# Learned estimates of DFT results for materials that may not exist (not first-principles results)

In0.125Al0.1875Ga0.6875As–GaSb0.0625As0.9375 heterointerface on In0.375Ga0.625P(001) / ML-HSE06 + spin-orbit coupling (remark: this method failed a lab check) / hole barrier from the first layer into the second -0.17 eV
trigonal SiO2(10-11)/monoclinic HfZrO4(10-2) [ferroelectric hafnia (210)] stack / ML-r2SCAN+rVV10 with HSE06 band edges / valence offset (film less substrate) -0.89 eV
Np2Nb3Sb4 (P21/c) / ML-DFT-r2SCAN / plasma frequency 1.82 eV
(Sn,Zr)Ox-inserted amorphous SiO2/HfO2 (inserted cations: 75% Sn, 25% Zr) / ML-DFT-r2SCAN (remark: a learned potential made the glass; this method failed a lab check; the HfO2 is largely crystalline) / threshold shift -0.057 V
Tl4TiSnO6 (P21/c) / ML-r2SCAN+U / bulk modulus 29.4 GPa
monoclinic H6RhY (No. 6) / ML-GW (G0W0 from r2SCAN) / predicted band gap 2.66 eV
Zr5PtIn3 (P-62m) / ML-DFT-PBEsol / bulk modulus 116 GPa
HfS2 (R-3m), Al on Hf's site, in the growth that favours it most / ML-r2SCAN+rVV10 with HSE06 band edges (remark: further charges may be stable) / formation energy with Fermi level in mid gap 0.93 eV
glassy P0.46Si0.43Na0.11O2.065 / ML-r2SCAN+rVV10 (remark: a learned potential made the glass) / Young's modulus 50.7 GPa
tetragonal Co2GdZn2 (No. 139), (103) face / ML-DFT-r2SCAN / work function 3.86 eV
glassy TiBOxNy (Ti:B = 60:40, O:N = 75:25) / ML-r2SCAN+rVV10 (remark: a learned potential made the glass) / Young's modulus 118 GPa
hexagonal InS2Ta (No. 187), (11-21) face / ML-r2SCAN+rVV10 / surface energy 0.86 J/m2
amorphous Si55N28P10Fe7 oxide / ML-DFT-r2SCAN (remark: a learned potential made the glass) / static dielectric constant 5.20
Ca3Cu6Ga5 (Immm) / ML-DFT-r2SCAN / predicted band gap 0.00 eV
Nb3Ga2 on Si(110), with interfacial W / ML-DFT-r2SCAN / interface energy 0.81 J/m²
NaNi6Ge4 (R-3m), (10-14) surface / ML-DFT-r2SCAN / work function 4.09 eV